ML-DFT-r2SCAN predicts that intermetallic Y3ScRu4 (P1, No. 1) has a ρ(300 K) of 20.8 uOhm cm. ML-DFT-r2SCAN gives terbium titanium cobalt germanide (Tb3Ti7Co7Ge4) (P-3m1, No. 164) a ρ(300 K) of 114 uOhm cm. ML-DFT-r2SCAN gives Ti6Ni2BC3 (P2_1/m, No. 11) a ρ(300 K) of 68 uOhm cm. ML-DFT-r2SCAN predicts that Ta7MoAs4Pt4 (P21/m) has a ρ(300 K) of 88 uOhm cm. ML-DFT-r2SCAN predicts that intermetallic Tm2Ni2Sn (P4/mbm, No. 127) has a ρ(300 K) of 25.6 uOhm cm. ML-DFT-r2SCAN gives nickel palladium nitride (Ni3PdN) (P3m1, No. 156) a ρ(300 K) of 33.1 uOhm cm. ML-DFT-r2SCAN predicts that La8Al7Sn7Te8 (R3m) has a ρ(300 K) of 67 uOhm cm. ML-DFT-r2SCAN predicts that intermetallic La5Ru2 (C2/c, No. 15) has a ρ(300 K) of 296 uOhm cm. ML-PBEsol+SOC predicts that tantalum vanadium silicide (Ta2V3Si) (P6_3/mmc, No. 194) has a ρ(300 K) of 71 uOhm cm. ML-DFT-r2SCAN predicts that Ti2PN (P6_3/mmc, No. 194) has a ρ(300 K) of 24.3 uOhm cm. ML-PBEsol+SOC predicts that intermetallic TaW3 (P4/mmm, No. 123) has a ρ(300 K) of 4.59 uOhm cm. ML-DFT-r2SCAN predicts that hafnium phosphide (Hf2P) (Fd-3m, No. 227) has a ρ(300 K) of 70 uOhm cm.